Formula  Method  Remark  Valence-band offset (first layer minus the second layer) [eV]
junction between In0.375Al0.4375Ga0.1875As and AlAs (substrate: GaP(001))  ML-HSE06 + spin-orbit coupling  this method failed a lab check  0.49
GaN/In0.3125Al0.3125Ga0.375N on AlN(0001)  ML-HSE06 + spin-orbit coupling  this method failed a lab check  -0.19
junction between In0.6875Ga0.3125As0.75P0.25 and In0.125Al0.875As0.375Sb0.625 (substrate: In0.75Ga0.25As(001))  ML-HSE06 + spin-orbit coupling  this method failed a lab check  -0.17
junction between GaSb and GaAsSb (12.5% Sb) (substrate: GaSb(001))  ML-HSE06 + spin-orbit coupling  this method failed a lab check  0.14
junction between In0.3125Ga0.6875As0.0625Sb0.9375 and GaSb (substrate: InP(110))  ML-HSE06 + spin-orbit coupling  this method failed a lab check  0.10
junction between AlGaN (12.5% Al) and InAlN (12.5% In) (substrate: In0.125Ga0.875N(0001))  ML-HSE06 + spin-orbit coupling  this method failed a lab check  0.33
In0.25Al0.1875Ga0.5625As/In0.5Al0.5P on GaAs(001)  ML-HSE06 + spin-orbit coupling  this method failed a lab check  0.77
GaN/In0.25Al0.3125Ga0.4375N on Al0.1875Ga0.8125N(10−10)  ML-HSE06 + spin-orbit coupling  this method failed a lab check  -0.03